Q: What does ML-r²SCAN+rVV10 give for a Bi2O2Te(101)/GeSe(001) junction (remark: this method failed a lab check)?
A: The work of separation per unit area is 0.40 J/m².

Q: What does ML-HSE06 give for Br vacancy in Na6Mn2NiPt6Br18 (space group R3) (remark: further charges may be stable)?
A: The (0/-1) defect level above the top of the valence band is 1.76 eV.

Q: What does ML-r2SCAN give for a-(La2O3)0.481(SiO2)0.385(TiO2)0.133 (remark: a learned potential made the glass)?
A: The total dielectric constant (electronic + ionic) is 19.4.

Q: What does ML-r²SCAN+rVV10 with HSE06 band edges give for RuAl(110) on PbF2(111) (fluorite structure)?
A: The n-type barrier height is 2.31 eV.

Q: What does ML-r²SCAN+rVV10 give for Ta(110) on Sr-ended SrMoO3(001) (cubic perovskite structure) (remark: this method failed a lab check)?
A: The interface separation energy is 1.64 J/m².

Q: What does ML-r2SCAN give for 4H-SiC(0001) with a CaAu5 overlayer?
A: The energy per unit interface area is 1.23 J/m².

Q: What does ML-r2SCAN give for La8NbAl6Au4 (space group P42/m)?
A: The shear elastic modulus is 25.2 GPa.

Q: What does ML-r²SCAN+rVV10 give for a SrGeTeO6(0001)/TbAsO4(110) junction (remark: this method failed a lab check)?
A: The work of separation per unit area is 0.41 J/m².

Q: What does ML-r²SCAN+rVV10 with HSE06 band edges give for promethium at the barium position in Ba3P2Se8 (space group P2_1/c) (remark: further charges may be stable; 4f levels left out)?
A: The (+1/0) defect level above the top of the valence band is 1.71 eV.

Q: What does ML-r²SCAN with HSE06's shift give for amorphous Se58Ba38Bi4 oxide (remark: a learned potential made the glass; this method failed a lab check)?
A: The predicted Tauc band gap is 4.61 eV.

Task: estimate the ML-r²SCAN+rVV10 result for C7H10ClN3O3S (space group P-1).
Answer: predicted electronic band gap 3.19 eV

Q: What does ML-r²SCAN+rVV10 give for AcRhGa3 (space group Im-3m)?
A: The bulk elastic modulus is 97 GPa.

Q: What does ML-r²SCAN with HSE06 band edges give for Cd2SeTe(001) with an YIr overlayer (remark: this method failed a lab check)?
A: The n-type barrier height is -0.23 eV.

Task: estimate the ML-r2SCAN result for YSbS3 (space group Pnma).
Answer: r2SCAN-calculated ε_inf 8.2

Q: What does ML-r2SCAN give for the (100) surface of Sr2Sc2Se5 (space group Cmc2_1)?
A: The surface energy σ is 0.64 J/m².

Q: What does an ML model of the study of adsorption in HSE06+D4 (starting from r²SCAN's structures) give for the (001) surface of Sc4GeCSb (space group Cmcm)?
A: The Cl* adsorption energy ΔE_ads (hybrid DFT, HSE06+D4) is -2.81 eV.

Task: estimate the ML-r²SCAN with HSE06 band edges result for interstitial H in RuSbTe (space group P21/c) (in the growth that favours it most) (remark: further charges may be stable).
Answer: defect formation energy E^f for a mid-gap Fermi level 1.26 eV

Task: estimate the ML-r²SCAN+U result for GaRh2O6 (space group P42/mnm) (remark: without LO-TO splitting).
Answer: ω_max(Γ) 734 cm⁻¹

Task: estimate the ML-HSE06 + spin-orbit coupling result for In0.5Ga0.5P/GaAs0.3125P0.4375Sb0.25 on GaAs(001) (remark: this method failed a lab check).
Answer: conduction-band offset (second layer minus the first layer) 0.12 eV

Task: estimate the ML-HSE06 result for barium at the cesium position in Cs2CdSnSe3S (space group Cm) (remark: further charges may be stable).
Answer: (+1/0) defect level above the top of the valence band 2.37 eV

Q: What does ML-r2SCAN give for amorphous Si44Nb20B36 (remark: a learned potential made the glass)?
A: The volumetric mass density is 5.02 g/cm3.

Q: What does ML-r²SCANh give for Na2SnSe3 (space group Cc) (remark: without LO-TO splitting)?
A: The ω_max(Γ) is 269 cm⁻¹.

Task: estimate the ML-r2SCAN result for Rb2Pd(CN)6 (space group P-31m).
Answer: static k value 3.95

Q: What does ML-r²SCAN+rVV10 with HSE06 band edges give for Fm-3m GdSb(100) on Fm-3m Li2O(111) (remark: this method failed a lab check; 4f levels left out)?
A: The n-type barrier height is 4.05 eV.

Task: estimate the ML-r²SCAN+rVV10 with HSE06 band edges result for P63/mmc V2AlC(0001) on P63mc InN(0001)B, fit 2 (remark: this method failed a lab check).
Answer: n-type barrier height -0.83 eV

Q: What does ML-r2SCAN give for Li2AlSbO5 (space group Cc)?
A: The predicted electronic band gap is 3.73 eV.

Q: What does ML-r2SCAN give for TaSi on amorphous HfSiO4 (remark: a learned potential made the glass)?
A: The work of separation W_sep without relaxation is 0.99 J/m².

Q: What does ML-r²SCAN+rVV10 give for Cs2Hg2PdF8 (space group C2/m)?
A: The electron band mass is 1.17 m_e.

Task: estimate the ML-r2SCAN result for In2SiGe3As2 (space group Pmm2).
Answer: E_f -0.12 eV atom⁻¹

Task: estimate the ML-r²SCAN+rVV10 result for the (01-1) surface of Sr4Ni2WTeO12 (space group P-1).
Answer: surface energy σ 1.40 J/m²

Q: What does ML-HSE06 give for lithium at the magnesium position in Na2Mg5Al4P8 (space group P1) (remark: further charges may be stable)?
A: The (0/-1) defect level above the top of the valence band is 0.24 eV.

Task: estimate the ML-r²SCAN+rVV10 result for a Co2Si(101)/AlInP2(112) [zincblende (110)] junction (remark: this method failed a lab check).
Answer: work of separation per unit area 2.68 J/m²